Surrogate-model predictions

According to ML-hybrid DFT (HSE06), Br on C's site next to S on C's site in 4H-SiC [P63mc] has a binding energy (positive if they attract) (Br_C(0) + S_C(+1) → Br_C–S_C(+1)) of 0.72 eV. According to ML-predicted DFT (r2SCAN), Ru migration by the interstitial mechanism in AlN [P63mc] (wurtzite, charge 0) has a migration barrier of 1.58 eV. At the estimated hybrid DFT (HSE06) level, a F–Zn defect pair (F_O–Zn_Si) in alpha-quartz SiO2 (remark: shallow levels aren't counted) shows a transition level above valence band (+1/0) of 0.62 eV. At the ML-hybrid DFT (HSE06) level, a Cd–Mo defect pair (Cd_Hf–Mo_Hf) in hafnium oxide (HfO2) [Pca21, no. 29] shows a binding energy (positive if they attract) (Fermi level at mid-gap) of 0.66 eV. According to ML-predicted hybrid DFT (HSE06), a F–Mg defect pair (F_O–Mg_Ge) in α-quartz GeO2 has a binding energy (positive if they attract) (F_O(+1) + Mg_Ge(-2) → F_O–Mg_Ge(-1)) of 2.83 eV. At the ML-estimated hybrid DFT (HSE06) level, Ba on In's site next to Cd on In's site in zinc-blende InP [F-43m] (remark: shallow levels aren't counted) shows a transition level above valence band (-1/-2) of 0.7 eV. According to estimated hybrid DFT (HSE06), Fe on Ti's site next to Mg on Ti's site in tetragonal SrTiO3 [I4/mcm] (remark: shallow levels aren't counted) has a transition level above valence band (+2/+1) of 0.4 eV. At the ML-estimated hybrid DFT (HSE06) level, Nb on Mg's site next to interstitial Be in MgO [Fm-3m] shows a binding energy (positive if they attract) (Nb_Mg(+1) + Be_i(+2) → Nb_Mg–Be_i(+3)) of -0.64 eV. At the estimated hybrid DFT (HSE06) level, a C–Ge defect pair (C_Zr–Ge_Zr) in monoclinic ZrO2 [P21/c, no. 14] shows a binding energy (positive if they attract) (between neutral defects) of 0.79 eV. At the ML-hybrid DFT (HSE06) level, a Ge–vacancy defect pair (Ge_Si–Vac_Si) in diamond cubic Si shows a binding energy (positive if they attract) (between neutral defects) of 0.43 eV. According to surrogate hybrid DFT (HSE06), a Na interstitial next to a vanadium interstitial in hexagonal GaN has a binding energy (positive if they attract) (Fermi level at mid-gap) of -0.66 eV. At the ML-DFT (r2SCAN) level, Au_i diffusion in zircon-type HfSiO4 [I41/amd, no. 141] (q=+3) shows a migration barrier of 0.9 eV.